Output of a DFT surrogate for materials that may not exist (not first-principles results)

Task: estimate the ML-r²SCAN + spin-orbit coupling result for CaB₅O₇F₃ (Cmc2₁).
Answer: conduction spin splitting 0.0 meV

Task: estimate the ML-r²SCAN+U+rVV10 result for B₂VO₄ (P2/m).
Answer: lead of parallel spins over the best other order -135 meV per magnetic atom

Task: estimate the ML-r2SCAN result for Ca₂NiFe (Pmc2₁).
Answer: width of hyperbolic range 0.000 eV

Q: What does ML-r2SCAN give for Au₅Sn₂Sb₂ (Cm)?
A: The volume is 23.2 Å³/atom.

Q: What does ML-r2SCAN give for KCr₁₅S₂₄ (P2/m)?
A: The Poisson ratio is 0.244.

Q: What does ML-HSE06 give for CsLaO₂ (R3̄m)?
A: The refractive index is 1.91.

Q: What does ML-r²SCAN+rVV10 give for Ir2Se (P63/mmc)?
A: The estimated band gap with spin-orbit coupling is 0.00 eV.

Task: estimate the ML-r2SCAN result for the (010) surface of Al6Ga2Sb3AsP4 (P2/c) (from the bulk band edges).
Answer: electron affinity 3.92 eV

Task: estimate the ML-r²SCAN+rVV10 result for Na2CeZnSe4 (P2/m).
Answer: distance to the next valence band 0.108 eV

Task: estimate the ML-r²SCAN+rVV10 shifted to the HSE06 gap result for NaSrAs (P6̄2m).
Answer: refractive index at 589 nm 3.24

Task: estimate the ML-r2SCAN result for SrLaNi₄ (F4̄3m).
Answer: density 7.84 g/cm³

Q: What does ML-HSE06 + spin-orbit coupling give for In0.25Ga0.75As0.6875Sb0.3125/In0.1875Al0.625Ga0.1875As0.4375Sb0.5625 on InP(110)?
A: The estimated first layer's gap is 0.527 eV.

Q: What does ML-r2SCAN give for La₈RhMg₂ (C2/m)?
A: The rms Fermi velocity is 2.48 ×10⁵ m/s.

Q: What does ML-r2SCAN give for Dy₃Ag₄Zn₂ (C2/m)?
A: The interband ε2 (0.5 eV) is 97.

Task: estimate the ML-r²SCAN shifted to the HSE06 gap result for Gd₃Lu₃In₂O₁₄ (C222₁).
Answer: refractive index at 589 nm (along c) 2.15

Task: estimate the ML-HSE06 result for RbH₂AsO₄ (R32).
Answer: reflectance below the gap 0.0432